Rough figures, taken from calculations and perturbed at random

monoclinic hafnium oxide, C$_{\mathrm{O}}$–C$_{\mathrm{O}}$ complex by approximate HSE06 (remark: a level of C_O–C_O may be missing) -> binding energy of the complex for neutral defects (energy cost of separating the pair) 5.36 eV
α-alumina, O$_{\mathrm{i}}$–O$_{\mathrm{i}}$ complex by approximate HSE06 -> binding energy of the complex for neutral defects (energy cost of separating the pair) 0.56 eV
β-gallium oxide [C2/m], V$_{\mathrm{O}}$–Hf$_{\mathrm{Ga}}$ complex by approximate HSE06 (remark: Hf_Ga–v_O(+3) has rearranged away from the named sites) -> binding energy of the complex for Fermi level at the host's own trapped hole's level (energy cost of separating the pair) -1.03 eV
monoclinic zirconia, F$_{\mathrm{i}}$–Mg$_{\mathrm{Zr}}$ complex by approximate HSE06 (remark: Mg_Zr–F_i(-1) can rearrange into a lower defect; Mg_Zr–F_i can rearrange into a lower defect; the host may rearrange around F_i(0); F_i can rearrange into a lower defect) -> binding energy of the complex for neutral defects (energy cost of separating the pair) 0.29 eV